Learned estimates of DFT results for real and hypothetical materials (not first-principles results).

intermetallic Mn7Al9Zn2Fe2 (P2_13) / ML-DFT-HSE06 / estimated band gap 0.0 eV
NaLiN2H4S2O6 (P21) / ML-DFT-HSE06 / estimated band gap 7.4 eV
Ba5PbI4 (barium lead iodide) (I4/m) / ML-DFT-HSE06 / estimated band gap 0.0 eV
BrCdHS2Zn (P2_1/m) / ML-HSE06+D3 / estimated band gap 3.2 eV
Au2GeS3 (Cmc2_1) / ML-DD-r2SCANH with spin-orbit coupling / estimated band gap 2.1 eV
As4BaCa3O4Zn4 (P-1) / ML-evGW0 / estimated band gap 1.3 eV
Zr9Ga2C6 (P-3m1) / ML-DFT-HSE06 / estimated band gap 0.0 eV
Ba2Sr2Co5H18 (barium strontium cobalt hydride) (I4/mcm) / ML-DFT-HSE06 / estimated band gap 0.0 eV
AgInTeS (Cc) / ML-DFT-HSE06 / estimated band gap 1.2 eV
AlInGa3Si8As5 (Pnma) / ML-GW (G0W0 from r2SCAN) / estimated band gap 1.3 eV
Na2LiFeH6 (sodium lithium iron hydride) (Fm-3m) / ML-DFT-HSE06 / estimated band gap 2.9 eV
LiInSn2Se6 (lithium indium tin selenide) (Cc) / ML-HSEsol / estimated band gap 2.2 eV
GaLaO6Te (Pna2_1) / ML-DFT-HSE06 / estimated band gap 4.4 eV
intermetallic Mg3Rh3In (R-3m) / ML-DFT-HSE06 / estimated band gap 0.0 eV
Mg2ZnTe3 (magnesium zinc telluride) (Imm2) / ML-DFT-HSE06 / estimated band gap 2.8 eV
Ca8Sb16Si7Zr (I-4) / ML-HSEsol / estimated band gap 0.9 eV
Sr2CrO3Cl (P4/nmm) / ML-DFT-HSE06 / estimated band gap 4.0 eV
Cl2F2SnZn (P4mm) / ML-DFT-HSE06 / estimated band gap 4.2 eV
X1-O5SiSm2 / ML-DFT-HSE06 (remark: 4f levels left out) / estimated band gap 6.4 eV
La2(SeO4)3 (C2/c) / ML-DFT-HSE06 / estimated band gap 6.1 eV
MgTiFeMo2O9 (P41) / ML-DFT-HSE06 / estimated band gap 1.5 eV
CrMgO5P (C2/c) / ML-DFT-HSE06 / estimated band gap 4.1 eV
Li4PbPdS6 (lithium lead palladium sulfide) (C2) / ML-DFT-HSE06 / estimated band gap 1.6 eV
F2KLaO4S (P2_1/c) / ML-DFT-HSE06 / estimated band gap 7.7 eV